Surrogate-model predictions for possibly hypothetical materials (not simulated directly).

formula  symmetry  system  functional  lattice thermal conductivity in 100 nm grains [W/(m K)]
Cs3Ta2Cl9  No. 194  absolute temperature 300 K  ML-r2SCAN+rVV10  0.47